Output of a DFT surrogate for possibly hypothetical materials.

HfNi6Ge2O12 (space group I-42d) was studied in ML-DD-r²SCANH with spin-orbit coupling, where its estimated E_gap equals 4.7 eV. C30H30N2O16Y2 (space group P-1) was studied in ML-HSE06, where its estimated E_gap equals 4.4 eV. Within ML-HSE06, SiOF₂ (space group #40) is found to have an estimated E_gap of 8.7 eV. Within ML-DD-r²SCANH with spin-orbit coupling, K2Ag2SiS4 (space group Fddd) is found to have an estimated E_gap of 3.9 eV. SnFeBr4 (space group P-42c) was studied in ML-HSE06, where its estimated E_gap equals 3.1 eV. Within ML-HSE06, RbKZn2AsP (space group P3m1) is found to have an estimated E_gap of 1.3 eV. CsK₅Mg₆F₁₈ (space group #123) was studied in ML-DD-r²SCANH, where its estimated E_gap equals 11.3 eV. MgAl₂CdO₅ (space group #46) was studied in ML-HSE06, where its estimated E_gap equals 3.7 eV. NaCa14Ru(S2)16 (space group C2/m) was studied in ML-HSE06, where its estimated E_gap equals 1.5 eV. Al₂Te₂S (space group #169) was studied in ML-HSE06, where its estimated E_gap equals 2.9 eV. defect chalcopyrite MgGa₂Se₄ was studied in ML-HSE06, where its estimated E_gap equals 3.0 eV. Ca₃Ce₂ScRh₃S₉ (space group #164) was studied in ML-HSE06, where its estimated E_gap equals 0.0 eV. Sr2TeMoO6 (space group Fm-3m) was studied in ML-HSE06, where its estimated E_gap equals 0.5 eV. Within ML-HSE06, In₁₂Te₄Se₂S₃ (space group #6) is found to have an estimated E_gap of 0.3 eV. Cd17I32 (space group R-3) was studied in ML-HSE06, where its estimated E_gap equals 2.0 eV. Within ML-HSE06, Nd₂TiVO₆ (space group #13) (remark: 4f levels left out) is found to have an estimated E_gap of 1.6 eV. Within ML-G0W0 with spin-orbit coupling, La4ScAlV2O12 (space group P21/c) is found to have an estimated E_gap of 2.2 eV. Within ML-HSEsol, TlGeTe₂ (space group #113) is found to have an estimated E_gap of 0.6 eV. Within ML-HSE06, Pu₃HfMn₄F₂₄ (space group #8) is found to have an estimated E_gap of 2.1 eV. Within ML-GW (G0W0@r²SCAN), CsAcSnS₄ (space group #11) is found to have an estimated E_gap of 4.1 eV. Within ML-HSE06, VSCl (space group C2/m) is found to have an estimated E_gap of 1.7 eV. Within ML-HSE06 with spin-orbit coupling, Pb₄SO₇ (space group #187) is found to have an estimated E_gap of 2.9 eV. Within ML-HSE06, Ba6In2O (space group P63/mmc) is found to have an estimated E_gap of 0.0 eV. AgCoCrF6 (space group P-31c) was studied in ML-HSE06, where its estimated E_gap equals 4.3 eV.